ML estimates for real and hypothetical materials (not first-principles results).

ML-r2SCAN+rVV10 with HSE06 band edges run on SiO₂(110) (I-42d) contacted by LaBi(100) (Fm-3m) (remark: this method failed a lab check) finished: ΦBn = 2.71 eV
ML-HSE06 run on In6As2Se5S (Pmm2) finished: estimated energy gap = 1.16 eV
ML-r2SCAN run on Ce₄AsS₃ (I4/mmm) finished: bulk resistivity at room temperature = 24.1 μΩ cm
ML-r2SCAN+rVV10 with HSE06 band edges run on ZrNCl monolayer/AuIn₂(111) interface (remark: this method failed a lab check) finished: ΦBn = 0.16 eV
ML-r2SCAN run on Y12GaBi3Ru2 (P2/m), (001) surface finished: specific surface energy = 0.93 J/m^2
ML-PBEsol run on FeSi-type PdAl, (100) face finished: electron work function = 4.48 eV
ML-r2SCAN+rVV10 run on Pm₂Sn₇S₁₀ (R-3c), Sn/S site exchange, charge: 0 finished: E_f (close antisite pair) = 2.80 eV
ML-PBEsol run on Ca₁₄Ti₇O₁₂N₉ (P-3m1) finished: estimated energy gap = 0.00 eV
ML-r2SCAN run on CaPdCu2Ge (Imm2) finished: enthalpy of formation = -0.39 eV per atom
ML-r2SCAN run on a-SiScON (22.9 at.% Si, 17.3 at.% Sc, 35.9 at.% O and 23.9 at.% N) (remark: a learned potential made the glass) finished: estimated band gap (tail states included) = 3.08 eV
ML-r2SCAN+D4 run on C6H8N10S2Zn (P-1), (20-1) surface finished: specific surface energy = 0.19 J/m^2
ML-r2SCAN with HSE06 band edges run on PdSb₂ on an AlGaN₂(0001) substrate (remark: this method failed a lab check) finished: ΦBn = 1.54 eV
ML-r2SCAN+U run on Cu₃MgO₄(O₂) (C2/c) finished: enthalpy of formation = -0.92 eV per atom
ML-RPBE run on Y4AlSiO8N (P21/c), (100) surface finished: Ead of C using RPBE = 4.18 eV
ML-r2SCAN with HSE06 band edges run on ScB₁₂ on an AlGaSb₂(110) substrate (remark: this method failed a lab check) finished: ΦBn = 0.33 eV
ML-r2SCAN+rVV10 run on lanthanum niobate (LaNbO₄) (Pbcn) finished: directionally averaged lattice thermal conductivity κl at 300 K for a monoisotopic composition (Peierls–Boltzmann equation, r2SCAN) = 2.50 W/(m K)